Au(110) contact to single-layer PbI₂ by ML-r²SCAN+rVV10 with HSE06 band edges (remark: this method failed a lab check) -> electron barrier 0.14 eV
In(001) contact to single-layer MoS₂ by ML-r²SCAN+rVV10 with HSE06 band edges (remark: this method failed a lab check) -> electron barrier 0.34 eV
Ta(110) contact to single-layer SnS₂ by ML-r²SCAN+rVV10 with HSE06 band edges (remark: this method failed a lab check) -> electron barrier 1.09 eV
Ag(110) contact to single-layer Sb₂Te₃ by ML-r²SCAN+rVV10 with HSE06 band edges (remark: this method failed a lab check) -> electron barrier -0.32 eV
NiSi₂(111) contact to single-layer PdSe₂ by ML-r²SCAN+rVV10 with HSE06 band edges (remark: this method failed a lab check) -> electron barrier 0.98 eV
PdTe₂ contact to single-layer MoSSe (S side down) by ML-r²SCAN+rVV10 with HSE06 band edges (remark: this method failed a lab check) -> electron barrier 0.49 eV
NbN(100) contact to single-layer phosphorene by ML-r²SCAN+rVV10 with HSE06 band edges (remark: this method failed a lab check) -> electron barrier 0.16 eV
In(001) contact to single-layer PdSe₂ by ML-r²SCAN+rVV10 with HSE06 band edges (remark: this method failed a lab check) -> electron barrier 0.65 eV
Cd(101̄0) contact to single-layer Bi₂Te₃ by ML-r²SCAN+rVV10 with HSE06 band edges (remark: this method failed a lab check) -> electron barrier -0.74 eV
monolayer WSi2N4 on Zr(0001) by ML-r²SCAN+rVV10 with HSE06 band edges (remark: this method failed a lab check) -> electron barrier 0.41 eV
Ga(010) contact to single-layer PdS₂ by ML-r²SCAN+rVV10 with HSE06 band edges (remark: this method failed a lab check) -> electron barrier 0.63 eV
monolayer α-In2Se3 (octahedral In down) on Zn(10-10) by ML-r²SCAN+rVV10 with HSE06 band edges (remark: this method failed a lab check) -> electron barrier -0.49 eV
Cr(100) contact to single-layer GaTe by ML-r²SCAN+rVV10 with HSE06 band edges (remark: this method failed a lab check) -> electron barrier 1.05 eV
Os(0001) contact to single-layer WS₂ by ML-r²SCAN+rVV10 with HSE06 band edges (remark: this method failed a lab check) -> electron barrier 0.74 eV
monolayer WS2 on NbC(100) by ML-r²SCAN+rVV10 with HSE06 band edges (remark: this method failed a lab check) -> electron barrier 0.23 eV
HfTe₂ contact to single-layer PtTe₂ by ML-r²SCAN+rVV10 with HSE06 band edges (remark: this method failed a lab check) -> electron barrier 0.85 eV
Cu(110) contact to single-layer GeSe by ML-r²SCAN+rVV10 with HSE06 band edges (remark: this method failed a lab check) -> electron barrier 0.86 eV
monolayer GeS on Pt(111) by ML-r²SCAN+rVV10 with HSE06 band edges (remark: this method failed a lab check) -> electron barrier 1.17 eV
CoSi₂(110) contact to single-layer arsenene by ML-r²SCAN+rVV10 with HSE06 band edges (remark: this method failed a lab check) -> electron barrier 0.74 eV
Au(111) contact to single-layer GaSe by ML-r²SCAN+rVV10 with HSE06 band edges (remark: this method failed a lab check) -> electron barrier 1.03 eV
Cu(100) contact to single-layer SnSe by ML-r²SCAN+rVV10 with HSE06 band edges (remark: this method failed a lab check) -> electron barrier 0.57 eV
HfSiS contact to single-layer GaSe by ML-r²SCAN+rVV10 with HSE06 band edges (remark: this method failed a lab check) -> electron barrier 1.40 eV
NiSi₂(111) contact to single-layer TiS₃ by ML-r²SCAN+rVV10 with HSE06 band edges (remark: this method failed a lab check) -> electron barrier 0.21 eV
Zn(101̄0) contact to single-layer PbI₂ by ML-r²SCAN+rVV10 with HSE06 band edges (remark: this method failed a lab check) -> electron barrier 0.01 eV